Within ML-r2SCAN meta-GGA, crystalline Nb3Ta/a-Al2O3 (remark: a learned potential made the glass; this method failed a lab check) is found to have an effective work function of 4.0 eV.
cubic NbC(100) on top of W3Al2C(100) (P4132) was studied in ML-r2SCAN+rVV10 (remark: this method failed a lab check), where its work of separation equals 3.6 J/m².
S vacancy in HgZnS2 in P-4m2 was studied in ML-DD-RSH-CAM (remark: further charges may be stable), where its transition level above valence band (0/-1) equals 2.0 eV.
the Rh(111)–1L-α-In2Se3 (tetrahedral In down) interface was studied in ML-r2SCAN+rVV10 with HSE06 band edges (remark: this method failed a lab check), where its electron barrier equals 0.5 eV.